Rough figures, taken from calculations and perturbed at random

{"formula": "monoclinic HfO2", "sg": "P21/c", "case": "Sc_Hf-Sn_Hf pair", "xc": "approximate HSE06", "binding energy associated with Sc_Hf(-1) + Sn_Hf(-2) → Sc_Hf–Sn_Hf(-3) [eV]": -0.64}
{"formula": "Hf0.5Zr0.5O2 in hafnia's polar orthorhombic form, with Hf and Zr in alternate (001) planes", "case": "Al_Hf-H_i complex", "xc": "approximate HSE06", "pair binding energy at total charge +1 [eV]": 0.7}